Machine-learning estimates, not calculations

At the ML-predicted hybrid DFT (HSE06) level, substitutional selenium neighboring substitutional carbon in diamond-cubic germanium shows a binding energy (positive if they attract) (Fermi level at mid-gap) of -0.18 eV. According to ML-predicted hybrid DFT (HSE06), an iron dopant on an aluminum site neighboring a boron dopant on an aluminum site in α-aluminium oxide has a binding energy (positive if they attract) (B_Al(0) + Fe_Al(+1) → B_Al–Fe_Al(+1)) of 0.59 eV.